formula	space group	theory	imaginary dielectric function ε$_{2}$ (interband only) at 1.5 eV
RbBa6Ag9Sn7Au9	I-4m2	ML-r2SCAN	16.4